To the reader: each result here is what a machine-learned model estimates the named functional would give, not a calculation or measurement. Some random noise has been added.

This section concerns the H-on-Sb substitution and Re on the Ga sublattice side by side in GaSb (F-43m) (remark: all defects neutral), whose pairwise binding energy in ML-estimated HSE06 is 1.18 eV.
In this work, the pairwise binding energy for SrTiO3 (I4/mcm) containing a single Ge atom replacing Ti and the V_Ti defect as nearest neighbours (remark: all defects neutral) at the ML-estimated HSE06 level is about 0.0 eV.
Modelling a complex of one H atom in place of a host Te atom and a single Ti interstitial at nearest-neighbour separation in zinc-blende ZnTe with ML-estimated HSE06, one finds that the pair binding energy (neutral charge states, negative if unbound) is 1.61 eV.
Next is the 1NN complex of the N interstitial with Ag on the Zr sublattice in Hf0.5Zr0.5O2 in hafnia's polar orthorhombic form, with Hf and Zr in alternate (001) planes, where ML-estimated HSE06 puts the binding energy (energy released when two neutral defects form a neutral pair) at 1.2 eV.
ML-estimated HSE06 puts the pairwise binding energy for one Hf atom in place of a host Zn atom with a vacancy left by a missing Te atom as its nearest neighbour in ZnTe (F-43m) (remark: all defects neutral) at 0.52 eV.
Our ML-estimated HSE06 estimate of the binding energy (cost of moving the two defects far apart, all species neutral) for the Se-on-S substitution with one B atom in an interstitial position as its nearest neighbour in MoS2 (P63/mmc) is 0.4 eV.
The defect binding energy (pair and separate parts all uncharged, positive means bound) that ML-estimated HSE06 assigns to Ag at an interstitial site immediately neighbouring Sb substituting for O in Hf0.5Zr0.5O2 in hafnia's polar orthorhombic form, with Hf and Zr in alternate (001) planes is about 3.2 eV.
Result for the 1NN complex of an interstitial S atom with the F_i defect in bixbyite Sc2O3, ML-estimated HSE06 level, neutral complex binding energy: about 1.1 eV.
Next is the 1NN complex of substitutional Te on the As site with the Cr interstitial in AlAs, where ML-estimated HSE06 puts the association energy (energy released on pairing, with all species neutral) at 0.4 eV.
For a defect pair in zinc-blende InP with H occupying one P site next to the Co_i defect, the defect-pair binding energy (all species neutral, positive for attraction) expected from ML-estimated HSE06 is 2.05 eV.
The binding energy (cost of moving the two defects far apart, all species neutral) that ML-estimated HSE06 assigns to the 1NN complex of a single vanadium atom replacing Ti with the Sb_O substitutional defect in anatase TiO2 is 2.3 eV.
The table lists the ML-estimated HSE06 binding energy (cost of moving the two defects far apart, all species neutral) for the first-neighbour pair formed by an added H atom on top of the layer and the B_Te substitutional defect in monolayer MoTe2 as about 1.8 eV.
What does ML-estimated HSE06 give for the pair dissociation energy (energy needed to split the neutral pair into isolated neutral defects) of substitutional Cr adjacent to Fe on a host lattice site in C? about 1.7 eV.
ML-estimated HSE06 puts the neutral-state binding energy for a single Ni atom replacing Mo next to one vanadium atom adsorbed on the sheet in monolayer MoS2 at about 4.27 eV.
Estimated complex binding energy (sum of the two neutral formation energies minus that of the neutral pair) for MgO with the Nb interstitial sitting right next to one Cl atom in an interstitial position (ML-estimated HSE06): 5.82 eV.
